Estimated by a model fitted to DFT

crystal; system; method; pairing energy for Fermi level at the valence band maximum (energy cost of separating the pair) [eV]
4H-SiC; S-N pair (SSi–NSi); ML-HSE06; -0.59